Approximate values: calculated results with some random noise added.

System: rhodium in cobalt at 700 K; functional: approximate r2SCAN; segregation energy at the deepest site: about -0.66 eV.
Applied to thallium in iridium at 500 K, approximate r2SCAN gives the segregation energy at the deepest site as -1.6 eV.
The segregation energy at the deepest site for palladium in titanium at 600 K, according to approximate r2SCAN, is about -0.24 eV.
For reference, the approximate r2SCAN segregation energy at the deepest site for Mn in Rh at 550 K is 0.2 eV.
Approximate r2SCAN | Tl in Pt at 750 K | segregation energy at the deepest site | about -0.78 eV
